Surrogate-model predictions

Pm-3m LaMg(111) on Pm-3m SrZrO3(100) by ML-estimated r2SCAN+rVV10 (remark: this method failed a lab check: work of separation) -> ideal work of separation (W_sep) 1.5 J/m^2